Machine-learning estimates, not calculations

compound; symmetry; case; functional; result
monoclinic HfO2; P21/c; In_Hf-K_i pair; ML-predicted HSE06; pair binding energy at total charge -2 0.5 eV
monoclinic ZrO2; -; tellurium in place of one oxygen atom paired with a copper atom at an interstitial site; estimated HSE06; complex binding energy for total charge +6 -0.98 eV